Q: What does ML-r2SCAN+rVV10 give for Ca5N2S2 in C2/m (at a temperature of 300 K)?
A: The κ_lat without phonon-isotope scattering is 4 W/mK.

Task: estimate the ML-r2SCAN result for TlCaVO5 in C2/c (at 300 K).
Answer: κ_lat without phonon-isotope scattering 1.6 W/mK

Task: estimate the ML-r2SCAN+rVV10 result for Al4MgBa4S8O3 in Pnma (at a temperature of 300 K).
Answer: κ_lat without phonon-isotope scattering 1.4 W/mK

Task: estimate the ML-r2SCAN result for TiGeO4 in C2/m (temperature: 300).
Answer: directionally averaged lattice thermal conductivity κl at room temperature for a monoisotopic composition (Peierls–Boltzmann equation, r2SCAN) 12 W/mK

Task: estimate the ML-r2SCAN result for Na4Al3Si3S12BH4 in P-43n (at a temperature of 300 K).
Answer: κ_lat without phonon-isotope scattering 1.4 W/mK

Task: estimate the ML-r2SCAN result for GaScO3 in P6_3/mmc (temperature: 300).
Answer: directionally averaged lattice thermal conductivity κl at room temperature for a monoisotopic composition (Peierls–Boltzmann equation, r2SCAN) 17 W/mK

Task: estimate the ML-r2SCAN result for Mg2SrO3 in Cmcm (at a temperature of 300 K).
Answer: κ_lat without phonon-isotope scattering 6 W/mK

Q: What does ML-r2SCAN+rVV10 give for MnAs2Te4 in C2/m?
A: The directionally averaged lattice thermal conductivity κl at room temperature for a monoisotopic composition (Peierls–Boltzmann equation, r2SCAN) is 1.2 W/mK.

Task: estimate the ML-r2SCAN result for Cs4Rb4Zn4Ga3P4Au in R-3c (temperature: 300).
Answer: directionally averaged lattice thermal conductivity κl at room temperature for a monoisotopic composition (Peierls–Boltzmann equation, r2SCAN) 0.4 W/mK

Task: estimate the ML-r2SCAN result for Hf5Pb5O14 in P1 (temperature: 300).
Answer: directionally averaged lattice thermal conductivity κl at room temperature for a monoisotopic composition (Peierls–Boltzmann equation, r2SCAN) 1.6 W/mK

Q: What does ML-r2SCAN+U give for FePu3LiSr4K4O18 in R-3 (at a temperature of 300 K)?
A: The κ_lat without phonon-isotope scattering is 1.5 W/mK.

Q: What does ML-r2SCAN give for YNaP2S6 in P-1 (at a temperature of 300 K)?
A: The κ_lat without phonon-isotope scattering is 0.8 W/mK.

Task: estimate the ML-r2SCAN result for Y2NTeF in P-1 (at 300 K).
Answer: κ_lat without phonon-isotope scattering 3 W/mK

Q: What does ML-r2SCAN give for FeSbTe in P2_1/c (at a temperature of 300 K)?
A: The κ_lat without phonon-isotope scattering is 14 W/mK.

Task: estimate the ML-r2SCAN+rVV10 result for MgCa3Se4 in Pm-3m (temperature: 300).
Answer: directionally averaged lattice thermal conductivity κl at room temperature for a monoisotopic composition (Peierls–Boltzmann equation, r2SCAN) 7 W/mK

Task: estimate the ML-r2SCAN result for NaCsAs in R-3m (temperature: 300).
Answer: directionally averaged lattice thermal conductivity κl at room temperature for a monoisotopic composition (Peierls–Boltzmann equation, r2SCAN) 0.7 W/mK

Q: What does ML-r2SCAN give for ZnLi2SiTe4 in I-42m?
A: The directionally averaged lattice thermal conductivity κl at room temperature for a monoisotopic composition (Peierls–Boltzmann equation, r2SCAN) is 6 W/mK.

Task: estimate the ML-r2SCAN result for SrLi4CaGe2O8 in C2/c.
Answer: directionally averaged lattice thermal conductivity κl at room temperature for a monoisotopic composition (Peierls–Boltzmann equation, r2SCAN) 2.8 W/mK

Q: What does ML-r2SCAN give for Ca2TiO4 in P2/c (at 300 K)?
A: The κ_lat without phonon-isotope scattering is 4 W/mK.

Q: What does ML-r2SCAN+rVV10 give for BeGa2SiN4 in Pc?
A: The directionally averaged lattice thermal conductivity κl at room temperature for a monoisotopic composition (Peierls–Boltzmann equation, r2SCAN) is 83 W/mK.

Q: What does ML-r2SCAN give for LaGa2RhO6 in P1 (temperature: 300)?
A: The directionally averaged lattice thermal conductivity κl at room temperature for a monoisotopic composition (Peierls–Boltzmann equation, r2SCAN) is 4 W/mK.

Q: What does ML-r2SCAN+D4 give for GaSc2Si4BSe2S2 in P-3m1 (temperature: 300)?
A: The directionally averaged lattice thermal conductivity κl at room temperature for a monoisotopic composition (Peierls–Boltzmann equation, r2SCAN) is 22 W/mK.

Q: What does ML-r2SCAN+U give for ScIrMoO6 in P42nm (at 300 K)?
A: The κ_lat without phonon-isotope scattering is 11 W/mK.

Task: estimate the ML-r2SCAN result for Zn4BeS5 in I-4.
Answer: directionally averaged lattice thermal conductivity κl at room temperature for a monoisotopic composition (Peierls–Boltzmann equation, r2SCAN) 19 W/mK

Task: estimate the ML-r2SCAN result for BiFeRa2O6 in Fm-3m (temperature: 300).
Answer: directionally averaged lattice thermal conductivity κl at room temperature for a monoisotopic composition (Peierls–Boltzmann equation, r2SCAN) 4 W/mK

Q: What does ML-r2SCAN+rVV10 give for Ag3CdAl3Mg2Te9 in Cm?
A: The directionally averaged lattice thermal conductivity κl at room temperature for a monoisotopic composition (Peierls–Boltzmann equation, r2SCAN) is 1.4 W/mK.

Task: estimate the ML-r2SCAN result for Ba6Zn4Ge3Mo2O23 in R3m (at 300 K).
Answer: κ_lat without phonon-isotope scattering 1.5 W/mK

Q: What does ML-r2SCAN+rVV10 give for NdRbTe2 in R-3m (at a temperature of 300 K)?
A: The κ_lat without phonon-isotope scattering is 2.6 W/mK.

Q: What does ML-r2SCAN give for MoGdO4Br in P-1 (at a temperature of 300 K)?
A: The κ_lat without phonon-isotope scattering is 1.1 W/mK.

Task: estimate the ML-r2SCAN result for ordered Hg0.5Zn0.5Te in I-42d (temperature: 300).
Answer: directionally averaged lattice thermal conductivity κl at room temperature for a monoisotopic composition (Peierls–Boltzmann equation, r2SCAN) 1.1 W/mK

Q: What does ML-r2SCAN give for Cs3KSc4O8 in P4/nmm (at 300 K)?
A: The κ_lat without phonon-isotope scattering is 3.1 W/mK.

Task: estimate the ML-r2SCAN result for NbMg2Y3S8 in P-4 (at a temperature of 300 K).
Answer: κ_lat without phonon-isotope scattering 2.2 W/mK